Estimates for ideal, clean interfaces

film of IrGe4 (0001) on Hf (0001) | surrogate r2SCAN+rVV10 | W_sep 3.98 J m-2
film of AuZn (100) on V5Si3 (100) | surrogate r2SCAN+rVV10 | W_sep 3.6 J m-2
film of YPt2 (110) on HfSi2 (010) | surrogate r2SCAN+rVV10 | W_sep 4.06 J m-2
C2/m HgCdO2(11-1) on P21/m ZrS3(001) | surrogate r2SCAN+rVV10 | W_sep 0.38 J m-2